Rough figures, taken from calculations and perturbed at random.

The entry for a N vacancy neighboring Si-site Al (V<sub>N</sub>–Al<sub>Si</sub>) in sinoite (Si<sub>2</sub>N<sub>2</sub>O) (remark: Al_Si–v_N(+2) can rearrange into a lower defect; Al_Si–v_N can rearrange into a lower defect) records the approximate HSE06 hybrid DFT metastable (2+/+) double donor level below the conduction band as about 5.4 eV.
Based on approximate HSE06 hybrid DFT, the metastable (4+/3+) transition level below the conduction band for C on O's site next to Sn on Hf's site in monoclinic HfO2 (P21/c) is estimated at 2.46 eV.
Question: For an interstitial F atom neighboring N-site S (F<sub>i</sub>–S<sub>N</sub>) in GaN, what is the metastable donor ionization energy (+/0) in approximate HSE06 hybrid DFT? Answer: 3.58 eV.
Here the metastable (3-/4-) transition level below the conduction band for Hf-site Si neighboring Hf-site Si (Si<sub>Hf</sub>–Si<sub>Hf</sub>) in monoclinic HfO<sub>2</sub> (remark: some electrons of Si_Hf–Si_Hf(-4) may be the host's own; Si_Hf–Si_Hf(-4) may not be converged) is given by approximate HSE06 hybrid DFT as 0.25 eV.
